Estimates, from a fitted model

# ML-estimated band gap E_g [eV]; ML-estimated melting point [kelvins]; ML-estimated Young's modulus [GPa]; ML-estimated electronic permittivity; ML-estimated mean atomic volume [Å³]
Gd2Tl4As2TeSe7 is 1.11, 998, 38, 11, 28.1
Sn4SeO3 is 0.85, 1120, 55, 9, 20.6
Ce2HoTlP2S8 is 2.09, 1381, 62, 6.1, 23.7
CoBiSO is 0.82, 1231, 90, 11, 16.67
Gd4V0.05Sn0.95Te4O4 is 0.58, 1669, 68, 8, 22.4
Cs2TbCu3Te4 is 1.33, 1303, 41, 7.1, 30.2
SrFeSF is 1.67, 1513, 90, 4.7, 17.44
GePt7Se5O is 0.69, 1276, 90, 14, 18.19